crystal, space group, case, theory, remark, result
Pt2NiZnO6, #65, -, ML-HSE, -, predicted band gap 2.37 eV
V2CoRh9, P4/mmm, -, ML-r²SCAN, without LO-TO splitting, highest phonon wavenumber at q = 0 (without LO–TO splitting) 267 cm^-1
"F-43m BeTe(110) on P212121 As2O5(100), fit 2", -, -, ML-r2SCAN+rVV10 with HSE06 band edges, -, ΔE_v (BeTe relative to As2O5) 3.22 eV
Be5BO5N, #156, -, ML-r²SCAN, -, K_0 250 GPa
InSbO3, Pnma, O vacancy, ML-DD-RSH-CAM, further charges may be stable, (1+/0) thermodynamic transition level above the valence band edge 2.08 eV
InAs0.9375Sb0.0625/AlAs0.125Sb0.875 on AlP(001), -, -, ML-HSE06 + SOC, this method failed a lab check, ΔE_c (AlAs0.125Sb0.875 relative to InAs0.9375Sb0.0625) 0.41 eV
C4H8Br2O5, Pnma, -, ML-r2SCAN+rVV10, -, effective hole mass 6.9 m_e
WCa3O6 (01-12) surface, #146, from the bulk band edges, ML-r²SCAN, -, VBM depth below vacuum 5.24 eV
Ti4Ta3ZrSb4, #174, -, "ML-r2SCAN, quasi-harmonic to first order", -, mean linear thermal expansion coefficient at room temperature from r2SCAN 8.4 10⁻⁶/K
OsNiNb, #194, -, ML-PBEsol + SOC, -, bulk resistivity at room temperature 32.3 μΩ·cm
ordered Sc3Bi4Te1.5S0.5, #156, -, ML-r2SCAN+rVV10, -, K_0 45.9 GPa
B2CS, I-42d, As on C's site, ML-r2SCAN with HSE06 band edges, further charges may be stable, (1+/0) thermodynamic transition level above the valence band edge 2.28 eV